Rough figures, taken from calculations and perturbed at random.

With approximate DFT-r2SCAN, the migration barrier (in all three dimensions) for migration of the K interstitial in fluorite-type calcium fluoride (q = +1) is 2.25 eV.
Within the approximate HSE06 + SOC approximation, the shift of the electron barrier for the C-on-Si substitution with 6 Ti and 1 Si neighbours in the film of the a-Ti0.50Si0.50-on-Si contact (site 10, sample 17) takes the value about 0.09 eV.
Question: For v_Ca-mediated Na_Ca diffusion in fluorite-type calcium fluoride (q = -3) (remark: The guest and the vacancy have formal charges of one sign, so they may repel, and be kept together only by the definition), what is the top of the highest hop in which the guest moves in approximate DFT-r2SCAN? Answer: 1.3 eV.
With exchange and correlation described by approximate DFT-r2SCAN, the unrelaxed work of separation for a-ZrO2 with a crystalline Mo3Ta metal gate (remark: a learned potential made the glass) is about 3.17 J/m².
The table lists the approximate r²SCAN+rVV10 work of separation for an orthorhombic HfTe5(010)/tetragonal TaAs(103) stack as about 0.33 J/m².
The approximate DFT-HSE06 number for the migration barrier (in all three dimensions) of v_In-mediated Ti_In diffusion in bixbyite indium oxide (q = -2) (remark: The lowest form's or the saddle's largest moves, in the smaller cell and then in HSE06, add up to over 0.8 Å, so HSE06's value is less sure) is about 2.31 eV.
At the approximate DFT-r2SCAN level, the segregation energy (from the interior of Ge) for F as an interstitial at the interface of Ge on Si(110) (0.8×10¹⁴ per cm²) is 0.2 eV.
The approximate DFT-HSE06 value of the binding energy (positive if they attract) (between neutral defects) for a pair made of a Be interstitial defect and an Al-for-Ga substitution in wurtzite gallium nitride is about 0.04 eV.
With exchange and correlation described by approximate PBE0, the transition level above valence band (-1/-2) for a pair made of a Ca-for-Al substitution and a C-for-N substitution in wurtzite aluminum nitride (P63mc, hexagonal) is 3.7 eV.
System: Fddd BaAu2P4(001) on P-421m BaS3(100); functional: approximate r²SCAN+rVV10 with HSE06 band edges; conduction offset (film less substrate): about -0.52 eV.
This section concerns migration of the Br interstitial in α-quartz germanium dioxide (q = -1), whose upper bound on the migration barrier (in all three dimensions) in approximate DFT-r2SCAN is 0.80 eV.
For the upper bound on the migration barrier (in all three dimensions) for migration of the Ge interstitial in α-quartz silica (q = 0) (remark: r2SCAN's barrier changed by +0.38 eV from the smaller supercell to the larger, so it may not be converged in the cell's size; The lowest form's or the saddle's largest moves, in the smaller cell and then in HSE06, add up to over 0.8 Å, so HSE06's value is less sure), the approximate DFT-r2SCAN value is about 1.2 eV.
